formula & space group & system & method & remark & result \\
\hline
monoclinic Hf$_{14}$H$_{30}$WC$_{14}$NO$_{10}$(110) & No. 8 & from the bulk band edges & ML-r2SCAN meta-GGA & - & ionization potential 3.89 eV \\
trigonal In$_{2}$WO$_{6}$ & No. 150 & Co replacing In & ML-r2SCAN with HSE06 band edges & further charges may be stable & ε(0/-1) − E$_{v}$ 2.41 eV \\
monoclinic RbNa$_{3}$HfZn$_{2}$WO$_{9}$ & No. 12 & - & ML-HSE06 hybrid DFT & - & predicted E$_{g}$ 3.97 eV \\
trigonal CaTiGeBr$_{2}$O$_{8}$ & No. 164 & - & ML-r2SCAN meta-GGA & - & ε$_{s}$ 13.1 \\
monoclinic ordered ZnSiSb$_{1.5}$P$_{0.5}$ & No. 5 & - & ML-r2SCAN+rVV10 & - & isotopically pure average lattice thermal conductivity at room temperature (r2SCAN, BTE) 17.2 W/mK \\
Zn(10$\bar{1}$0)/1L-BiOCl contact & - & - & ML-r2SCAN+rVV10 & - & unrelaxed work of separation W$_{sep}$ 0.27 J m⁻² \\
H in the Ir matrix (T = 700 K) & - & - & ML-r2SCAN meta-GGA & - & free energy of grain boundary segregation -0.55 eV \\
orthorhombic Rb$_{2}$HfS$_{3}$ & No. 63 & at 300 kelvin & ML-r2SCAN+rVV10 & - & κ$_{L}$ (isotopically pure) 0.88 W/mK \\
triclinic Ba$_{9}$Ca$_{2}$Ru$_{3}$PbO$_{18}$ & No. 2 & - & ML-r2SCAN and HSE06 & - & ε$_{s}$ 22.7 \\
GaAs0.1875Sb0.8125/GaP0.125Sb0.875 on InAs(001) & - & - & ML-HSE06+SOC & this method failed a lab check & VBO (GaAs$_{0.1875}$Sb$_{0.8125}$ relative to GaP$_{0.125}$Sb$_{0.875}$) 0.00 eV \\
TaAs(101)/CuRhO$_{2}$(01$\bar{1}$2) interface & - & - & ML-r2SCAN+rVV10 & this method failed a lab check & W$_{sep}$ 2.25 J m⁻² \\
Hf5Si3 & I4/mcm & (102) surface & ML-DFT (PBEsol) & - & work function φ 3.94 eV \\
monoclinic NaCrB$_{2}$O$_{5}$(OH) & No. 5 & - & ML-r2SCAN+U & - & predicted E$_{g}$ 0.90 eV \\
cubic ScRh(110) & No. 221 & - & ML-r2SCAN meta-GGA & - & work function φ 4.01 eV \\
amorphous Ge$_{19}$Se$_{58}$Te$_{23}$ & - & - & ML-HSE06 hybrid DFT & a learned potential made the glass & predicted E$_{g}$ excluding tail states 1.94 eV \\
tetragonal TmCoZn$_{5}$ & No. 123 & - & ML-r2SCAN meta-GGA & 4f levels left out & predicted E$_{g}$ 0.00 eV \\
cubic PtAl$_{2}$ & No. 225 & migration of the Al interstitial, path: the easiest & ML-r2SCAN on a learned potential's paths & - & migration energy ΔE$_{m}$ 1.32 eV \\
CuAlS$_{2}$(110)/InVO$_{4}$(011) junction, fit 2 & - & - & ML-r2SCAN+rVV10 with HSE06 band edges & - & VBO (CuAlS$_{2}$ relative to InVO$_{4}$) 2.56 eV \\
amorphous Ge$_{34}$S$_{43}$Sb$_{23}$ & - & - & ML-r2SCAN+rVV10 & a learned potential made the glass & Young modulus 31.5 GPa \\
junction between In$_{0.0625}$Al$_{0.9375}$As and Si$_{0.09375}$Ge$_{0.90625}$, pseudomorphic on Si$_{0.75}$Ge$_{0.25}$(001) & - & - & ML-HSE06+SOC & this method failed a lab check & VBO (In$_{0.0625}$Al$_{0.9375}$As relative to Si$_{0.09375}$Ge$_{0.90625}$) -1.04 eV \\
amorphous Hf$_{0.56}$Zr$_{0.23}$Al$_{0.17}$Y$_{0.04}$O$_{1.895}$ & - & - & ML-r2SCAN meta-GGA & a learned potential made the glass & static dielectric constant 18.7 \\
monoclinic Pa$_{3}$Cu$_{2}$Al$_{3}$(11$\bar{2}$) & No. 12 & - & ML-BEEF-vdW, on RPBE's structures & - & adsorption energy ΔE_H calculated with the BEEF-vdW functional -0.70 eV \\
tetragonal Sm$_{3}$Ge$_{6}$N$_{11}$(100) & No. 100 & from the bulk band edges & ML-HSE06 hybrid DFT & 4f levels left out & ionization potential 5.59 eV \\
amorphous Si$_{0.56}$Al$_{0.44}$O$_{1.78}$ & - & - & ML-r2SCAN meta-GGA & a learned potential made the glass & E$_{form}$ -2.98 eV per atom \\
amorphous Si68Nb26Zr6 oxynitride with 25% N & - & - & ML-r2SCAN+rVV10 & a learned potential made the glass & density 3.33 g/cc \\
monoclinic Mn$_{12}$O$_{29}$ & No. 12 & - & ML-r2SCAN meta-GGA & without LO-TO splitting & highest Γ-point phonon frequency 927 cm^-1 \\
cubic Hf$_{6}$Zn$_{6}$N & No. 216 & - & ML-r2SCAN, quasi-harmonic to first order & - & average linear CTE at room temperature (r2SCAN) 10.2 10⁻⁶/K \\
amorphous Sb$_{14}$Te$_{86}$ & - & - & ML-r2SCAN+D3 & a learned potential made the glass & E$_{form}$ 0.07 eV per atom \\
orthorhombic Tb$_{3}$P$_{2}$S & No. 71 & - & ML-r2SCAN+rVV10 & - & formation energy -2.12 eV per atom \\
orthorhombic ordered La$_{2}$Se$_{2.5}$S$_{0.5}$(015) & No. 71 & from the bulk band edges & ML-r2SCAN+rVV10 & - & ionization potential 5.60 eV \\
V2Ni3S8 & Pbam & (100) surface, from the bulk band edges & ML-HSE06 hybrid DFT & - & ionization potential 6.18 eV \\
monoclinic YSnTe$_{3}$(100) & No. 12 & - & ML-r2SCAN meta-GGA & - & E$_{surf}$ 0.13 J m⁻² \\